{"compound": "rhombohedral Mg2ReH6", "space_group": "R-3m, #166", "method": "ML-r²SCAN+rVV10", "estimated band gap Eg [eV]": 0.13}
{"compound": "GaSb (111)A with a Ti3B4 (001) overlayer", "method": "ML-r²SCAN+rVV10 with HSE06 band edges", "remark": "this method failed a lab check", "barrier height ΦBn [eV]": 0.42}
{"compound": "orthorhombic ZrTaCo", "space_group": "Fmmm, #69", "method": "ML-r²SCAN", "rigidity modulus [GPa]": 42.8}
{"compound": "monoclinic Ba3Pu4In8Si2O28", "space_group": "Pm, #6", "system": "point defect K_Ba, growth conditions giving the lowest defect formation energy", "method": "ML-r²SCAN+rVV10 with HSE06 band edges", "remark": "further charges may be stable", "defect formation energy E^f for a mid-gap Fermi level [eV]": 0.55}
{"compound": "triclinic AgBTe2", "space_group": "P-1, #2", "method": "ML-HSE06", "clamped-ion dielectric permittivity ε(∞)": 7.36}
{"compound": "cubic NbIrSn", "space_group": "F-43m, #216", "system": "point defect V_Ir, growth conditions giving the lowest defect formation energy", "method": "ML-r²SCAN with HSE06 band edges", "remark": "further charges may be stable", "defect formation energy E^f for a mid-gap Fermi level [eV]": 2.39}
{"compound": "In3AlAs4", "space_group": "P-43m", "system": "Cu on In's site", "method": "ML-HSE06", "remark": "further charges may be stable", "transition level ε(1+/0) measured from the VBM [eV]": 0.01}
{"compound": "tetragonal V4Ga5", "space_group": "I4/mmm, #139", "method": "ML-r²SCAN", "rigidity modulus [GPa]": 74}